# Estimates from a network trained on simulations for real and hypothetical materials (not calculations)

1. CsSc₆Zr₃Te₁₂ [P6̄2m]: ML-r2SCAN+rVV10 K0 29.8 GPa
2. KMg2(BO3)Br2 [R32], Br on O's site, in the growth that favours it most: ML-r2SCAN with HSE06 band edges (remark: further charges may be stable) defect formation energy with EF halfway between the VBM and CBM 2.31 eV
3. Al(100)/monolayer Bi₂Se₃ contact: ML-r2SCAN+rVV10 with HSE06 band edges (remark: this method failed a lab check) ΦBn -0.80 eV
4. Y₂₈Mg₂₁V₄Ni₈Pd₃ [P1]: ML-r2SCAN+rVV10 shear modulus of elasticity 26.5 GPa
5. ZrVSe4 [C2/m], (100) surface: ML-r2SCAN+rVV10 surface energy 0.20 J/m²
6. Ni₂TiSi₂O₈ [P2₁], Nb substituting for Ti (Nb_Ti): an ML model of the study of a defect (r2SCAN, against HSE06's band edges) (remark: further charges may be stable) E_form (mid-gap Fermi level, growth conditions favoring the defect) 0.37 eV
7. BaTi₄Ge₂Si [P4/mmm]: ML-r2SCAN meta-GGA shear modulus of elasticity 44.4 GPa
8. CsSmSiS₄ [P2₁2₁2₁]: ML-r2SCAN+rVV10 K0 27.1 GPa
9. TiCoGe(201) [Pnma]: ML-r2SCAN meta-GGA work function φ 4.19 eV
10. Mg₂Pt₃In(131) [C2/m]: ML-r2SCAN+rVV10 work function φ 4.46 eV
11. Zr₄Rh₂Zn [R3̄m]: ML-r2SCAN meta-GGA ΔHf -0.54 eV/atom
12. Y₃AlVS₇ [Cmm2]: ML-r2SCAN meta-GGA hole effective mass mp* 7.2 m_0
13. MgNi6Sb4W2O22 [P1]: ML-r2SCAN+U hole effective mass mp* 13.0 m_0
14. GaAs/GaP interface on a (001) GaAs substrate: ML-HSE06+SOC (remark: this method failed a lab check) conduction band step from GaAs to GaP 0.02 eV
15. Nb₃Te₃Mo₄Cl₃(011) [Pnma]: ML-r2SCAN meta-GGA work function φ 4.45 eV
16. Te₆Zn₈IN₃Al₂ [P1̄]: ML-HSE06 hybrid DFT estimated Eg 1.73 eV